Values estimated by a neural network for real and hypothetical materials:

ML-r2SCAN run on a-Sb–Te–S (55 at.% Sb, 20 at.% Te and 25 at.% S) (remark: a learned potential made the glass) finished: zero-frequency dielectric constant = 37.7